Crystal; Symmetry; Case; Functional; Result
Ge-doped Ni at 700 K; -; -; ML-r²SCAN; free energy of grain boundary segregation -0.37 eV
rhombohedral LiCa3OsO6; No. 167; paired Ca-on-Li and Li-on-Ca antisites, charge: 0; ML-r²SCAN; energy required to interchange two atoms on nearby lattice sites 1.39 eV